# Surrogate-model predictions for known or invented materials (not simulated directly)

| formula | space group | system | theory | mean κ_lat at 300 K with no phonon–isotope scattering (r2SCAN phonon BTE) [W/m-K] |
|---|---|---|---|---|
| ScIn₇O₁₂ | C2/c | temperature: 300 | ML-r2SCAN | 10.9 |